Estimates for ideal, clean interfaces

TiH<sub>2</sub> (112) (I4/mmm) deposited on Ti<sub>3</sub>B<sub>4</sub> (001) (Immm) was studied in estimated r²SCAN+rVV10, where its ideal work of separation (W<sub>sep</sub>) equals 3.46 J/m2.

FeCo (110) (Pm-3m) deposited on LaZn<sub>5</sub> (10-10) (P6/mmm) was studied in estimated r²SCAN+rVV10, where its ideal work of separation (W<sub>sep</sub>) equals 3.29 J/m2.

P63/mmc RhTe(10-11) on Fm-3m Au(111) was studied in estimated r²SCAN+rVV10, where its ideal work of separation (W<sub>sep</sub>) equals 1.81 J/m2.

La (0001) (P6<sub>3</sub>/mmc) deposited on Zr<sub>2</sub>Ni (101) (I4/mcm) was studied in estimated r²SCAN+rVV10, where its ideal work of separation (W<sub>sep</sub>) equals 2.47 J/m2.

Pd (110) (Fm-3m) deposited on CdP<sub>2</sub> (100) (Pna2<sub>1</sub>) was studied in estimated r²SCAN+rVV10 (remark: this method failed a lab check: work of separation), where its ideal work of separation (W<sub>sep</sub>) equals 2.61 J/m2.

PtSn<sub>2</sub> (111) (Fm-3m) deposited on GaP (100) (F-43m) was studied in estimated r²SCAN+rVV10 (remark: this method failed a lab check: work of separation), where its ideal work of separation (W<sub>sep</sub>) equals 1.17 J/m2.

Within estimated r²SCAN+rVV10, P-3m1 BaMg2Bi2(0001) on P-421m AgYTe2(101) is found to have an ideal work of separation (W<sub>sep</sub>) of 0.6 J/m2.

DyH<sub>2</sub> (111) (Fm-3m) deposited on La<sub>4</sub>Ti<sub>3</sub>O<sub>12</sub> (0001) (R-3) was studied in estimated r²SCAN+rVV10 (remark: this method failed a lab check: work of separation), where its ideal work of separation (W<sub>sep</sub>) equals 1.1 J/m2.

Mg (0001) (P6<sub>3</sub>/mmc) deposited on ScPd<sub>3</sub> (110) (Pm-3m) was studied in estimated r²SCAN+rVV10, where its ideal work of separation (W<sub>sep</sub>) equals 3.2 J/m2.

Fddd TiSi2(010) on Cmcm Sr3Sn2O7(100) was studied in estimated r²SCAN+rVV10 (remark: this method failed a lab check: work of separation), where its ideal work of separation (W<sub>sep</sub>) equals 1.41 J/m2.

Within estimated r²SCAN+rVV10, Nb<sub>3</sub>S<sub>4</sub> (11-20) (P6<sub>3</sub>/m) deposited on PbTe (100) (Fm-3m) (remark: this method failed a lab check: work of separation) is found to have an ideal work of separation (W<sub>sep</sub>) of 0.35 J/m2.

NiSi<sub>2</sub> (111) (Fm-3m) deposited on In (001) (I4/mmm) was studied in estimated r²SCAN+rVV10, where its ideal work of separation (W<sub>sep</sub>) equals 1.42 J/m2.

Within estimated r²SCAN+rVV10, RbSmO<sub>2</sub> (0001) (R-3m) deposited on Ge (111) (Fd-3m) is found to have an ideal work of separation (W<sub>sep</sub>) of 0.5 J/m2.

Within estimated r²SCAN+rVV10, TiB<sub>2</sub> (10-12) (P6/mmm) deposited on TmMg (100) (Pm-3m) is found to have an ideal work of separation (W<sub>sep</sub>) of 3.64 J/m2.

VB (111) (Cmcm) deposited on YSi<sub>2</sub> (11-20) (P6/mmm) was studied in estimated r²SCAN+rVV10, where its ideal work of separation (W<sub>sep</sub>) equals 2.65 J/m2.

TiGa<sub>3</sub> (112) (I4/mmm) deposited on Ca<sub>3</sub>BiN (110) (Pm-3m) was studied in estimated r²SCAN+rVV10 (remark: this method failed a lab check: work of separation), where its ideal work of separation (W<sub>sep</sub>) equals 1.06 J/m2.

MnIr (101) (P4/mmm) deposited on CoPt (001) (P4/mmm) was studied in estimated r²SCAN+rVV10, where its ideal work of separation (W<sub>sep</sub>) equals 4.67 J/m2.

Within estimated r²SCAN+rVV10, V<sub>3</sub>B<sub>2</sub> (201) (P4/mbm) deposited on Hf<sub>3</sub>AlN (001) (Cmcm) is found to have an ideal work of separation (W<sub>sep</sub>) of 3.98 J/m2.

the Hf (0001)/α-cristobalite-structured SiO<sub>2</sub> (111) interface was studied in estimated r²SCAN+rVV10 (remark: this method failed a lab check: a work of adhesion's change between two substrates), where its separation work equals 2.16 J/m2.

PdSb<sub>2</sub> (111) (Pa-3) deposited on PbBr<sub>2</sub> (001) (Pnma) was studied in estimated r²SCAN+rVV10 (remark: this method failed a lab check: work of separation), where its ideal work of separation (W<sub>sep</sub>) equals 0.82 J/m2.

ThIr<sub>5</sub> (0001) (P6/mmm) deposited on MnPd (110) (P4/mmm) was studied in estimated r²SCAN+rVV10, where its ideal work of separation (W<sub>sep</sub>) equals 4.35 J/m2.

Sm<sub>2</sub>O<sub>2</sub>Te (101) (I4/mmm) deposited on Ba<sub>2</sub>NF (0001) (R-3m) was studied in estimated r²SCAN+rVV10, where its ideal work of separation (W<sub>sep</sub>) equals 0.83 J/m2.

Within estimated r²SCAN+rVV10, CuRhO<sub>2</sub> (01-12) (R-3m) deposited on AlInAs<sub>2</sub> (100) (P-4m2) [zincblende (110)] is found to have an ideal work of separation (W<sub>sep</sub>) of 2 J/m2.

Within estimated r²SCAN+rVV10, Ti<sub>6</sub>O (0001) (P-31c) deposited on TiSi<sub>2</sub> (010) (Cmcm) is found to have an ideal work of separation (W<sub>sep</sub>) of 5.01 J/m2.

Within estimated r²SCAN+rVV10, IrGe<sub>4</sub> (10-10) (P3<sub>1</sub>21) deposited on Rb<sub>2</sub>HgO<sub>2</sub> (101) (I4/mmm) (remark: this method failed a lab check: work of separation) is found to have an ideal work of separation (W<sub>sep</sub>) of 1.21 J/m2.

PtTe (0001) (R-3m) deposited on LaYO<sub>3</sub> (110) (Pnma) was studied in estimated r²SCAN+rVV10 (remark: this method failed a lab check: work of separation), where its ideal work of separation (W<sub>sep</sub>) equals 0.5 J/m2.

Within estimated r²SCAN+rVV10, PtCoO<sub>2</sub> (0001) (R-3m) deposited on AlInP<sub>2</sub> (001) (P-4m2) [zincblende (100)] (remark: this method failed a lab check: work of separation) is found to have an ideal work of separation (W<sub>sep</sub>) of 3.51 J/m2.

TaN (100) (Fm-3m) deposited on Ba<sub>2</sub>SnO<sub>4</sub> (001) (I4/mmm) was studied in estimated r²SCAN+rVV10 (remark: this method failed a lab check: work of separation), where its ideal work of separation (W<sub>sep</sub>) equals 0.81 J/m2.

Within estimated r²SCAN+rVV10, I-4 Ni3P(110) on P6/mmm LaCu2(0001) is found to have an ideal work of separation (W<sub>sep</sub>) of 2.55 J/m2.

Ti<sub>3</sub>AlN (110) (Pm-3m) deposited on La<sub>2</sub>O<sub>2</sub>Te (103) (I4/mmm) was studied in estimated r²SCAN+rVV10 (remark: this method failed a lab check: work of separation), where its ideal work of separation (W<sub>sep</sub>) equals 1.88 J/m2.

Within estimated r²SCAN+rVV10, Im-3m K(111) on Fm-3m Rh(110) is found to have an ideal work of separation (W<sub>sep</sub>) of 1.51 J/m2.

RbCl (100) (Fm-3m) deposited on CdZnTe<sub>2</sub> (100) (P-4m2) [zincblende (110)] was studied in estimated r²SCAN+rVV10, where its ideal work of separation (W<sub>sep</sub>) equals 0.2 J/m2.